Estimated by a model fitted to DFT

ML-r2SCAN+rVV10 predicts that P4/mmm Ba2Nb5O9(001) on P63/mmc WB2(10-12) has a work of separation per unit area of 2.18 J m-2. ML-r2SCAN+rVV10 gives a Pr(0001) (P6_3/mmc)/MgGeN2(100) (Pna2_1) stack (remark: this method failed a lab check: work of separation) a work of separation per unit area of 2.26 J m-2. ML-r2SCAN+rVV10 gives a ZnRh2O4(100) (Fd-3m)/PbS(100) (Fm-3m) stack a work of separation per unit area of 1.47 J m-2. ML-r2SCAN+rVV10 gives a Cu3Ge(100) (Pmmn)/Nb5N6(10-12) (P6_3/mcm) stack a work of separation per unit area of 1.86 J m-2. ML-r2SCAN+rVV10 gives a W(100) (Im-3m)/TiSi2(010) (Fddd) stack a work of separation per unit area of 4.86 J m-2. ML-r2SCAN+rVV10 gives a Cu2SnTe3(101) (Imm2)/W(111) (Im-3m) stack a work of separation per unit area of 3.03 J m-2. ML-r2SCAN+rVV10 gives a Co(111) (Fm-3m)/MoO2(010) (P2_1/c) stack a work of separation per unit area of 2.02 J m-2. ML-r2SCAN+rVV10 gives a Pt2B(0001) (P6_3/mmc)/GdAlO3(100) (Pnma) stack (remark: this method failed a lab check: work of separation) a work of separation per unit area of 1.89 J m-2. ML-r2SCAN+rVV10 gives a SrF2(110) (Fm-3m)/PdSe2(001) (Pbca) stack a work of separation per unit area of 0.34 J m-2. ML-r2SCAN+rVV10 gives an YAg(111) (Pm-3m)/Pt(111) (Fm-3m) stack a work of separation per unit area of 3.95 J m-2. ML-r2SCAN+rVV10 predicts that the Ni(001)–WSi2(110) interface (remark: this method has passed no lab check, and failed one on pairs that react) has an interface separation energy of 4.69 J m-2. ML-r2SCAN+rVV10 predicts that a SrRuO3(100) (Pnma)/NbPd3(001) (I4/mmm) stack has a work of separation per unit area of 3.43 J m-2. ML-r2SCAN+rVV10 gives a Cs2PbCl6(110) (Fm-3m)/ZrS3(001) (P2_1/m) stack a work of separation per unit area of 0.17 J m-2. ML-r2SCAN+rVV10 predicts that an Au(100) (Fm-3m)/Ba3As2O8(0001) (R-3m) stack (remark: this method failed a lab check: work of separation) has a work of separation per unit area of 0.48 J m-2. ML-r2SCAN+rVV10 predicts that a Mo(100) (Im-3m)/RbO(001) (Immm) stack (remark: this method failed a lab check: work of separation) has a work of separation per unit area of 0.32 J m-2. ML-r2SCAN+rVV10 gives a BAs(110) (F-43m)/ZnRh2O4(110) (Fd-3m) stack a work of separation per unit area of 2.51 J m-2. ML-r2SCAN+rVV10 gives a Lu(10-11) (P6_3/mmc)/Ba2PCl(01-12) (R-3m) stack (remark: this method failed a lab check: work of separation) a work of separation per unit area of 0.83 J m-2. ML-r2SCAN+rVV10 gives a ScPt(110) (Pm-3m)/AlInAs2(112) (P-4m2) [zincblende (110)] stack (remark: this method failed a lab check: work of separation) a work of separation per unit area of 1.84 J m-2. ML-r2SCAN+rVV10 gives an Y2C(0001) (R-3m)/YAlO3(110) (Pnma) stack (remark: this method failed a lab check: work of separation) a work of separation per unit area of 1.55 J m-2. ML-r2SCAN+rVV10 predicts that Pm-3m PdCu3(100) on P63/mmc Nb2GaC(0001) has a work of separation per unit area of 4.62 J m-2. ML-r2SCAN+rVV10 gives a ThP(100) (Fm-3m)/Al(100) (Fm-3m) stack a work of separation per unit area of 1.41 J m-2. ML-r2SCAN+rVV10 gives an AuSn(10-10) (P6_3/mmc)/Y2Si2O7(010) (C2/m) stack (remark: this method failed a lab check: work of separation) a work of separation per unit area of 0.83 J m-2. ML-r2SCAN+rVV10 gives R-3m PdCoO2(0001) on Cmcm Ca3VN3(010) (remark: this method failed a lab check: work of separation) a work of separation per unit area of 3.29 J m-2. ML-r2SCAN+rVV10 predicts that a SrCaGe(001) (Pnma)/SrMg2N2(0001) (P-3m1) stack has a work of separation per unit area of 0.89 J m-2.